# Neural-network predictions (not first-principles results)

GdHf$_{7}$Ag$_{3}$AsRhO$_{21}$ (P1, No. 1) / ML-r2SCAN / modulus of rigidity: 77 GPa
Ti$_{2}$NbZn$_{2}$ (P$\bar{1}$, No. 2) / ML-r2SCAN / modulus of rigidity: 45 GPa
C$_{20}$H$_{25}$NO$_{5}$ (P1, No. 1) / ML-r2SCAN+rVV10 / modulus of rigidity: 5 GPa
MnNi$_{2}$Ga$_{2}$ (P$\bar{3}$m1, No. 164) / ML-r2SCAN / modulus of rigidity: 59 GPa
Gd$_{2}$Tm$_{2}$Ge$_{22}$Ir$_{6}$Ru (P4/mmm, No. 123) / ML-r2SCAN / modulus of rigidity: 61 GPa
Ba2La2Pd2PtAu (Pmmn) / ML-r2SCAN+rVV10 / modulus of rigidity: 17 GPa
Zn$_{24}$Al$_{5}$ (I$\bar{4}$3m, No. 217) / ML-r2SCAN / modulus of rigidity: 33 GPa
TiVW (Imma) / ML-r2SCAN / modulus of rigidity: 53 GPa
MgAl$_{2}$SnP$_{4}$ (Pc, No. 7) / ML-r2SCAN / modulus of rigidity: 38 GPa
WBiGeO (P4/nmm, No. 129) / ML-r2SCAN / modulus of rigidity: 28 GPa
Ni$_{4}$Cu$_{5}$ (P$\bar{3}$m1, No. 164) / ML-r2SCAN+rVV10 / modulus of rigidity: 79 GPa
Cs$_{2}$LaPtSb$_{2}$ (P$\bar{4}$m2, No. 115) / ML-r2SCAN+rVV10 / modulus of rigidity: 9 GPa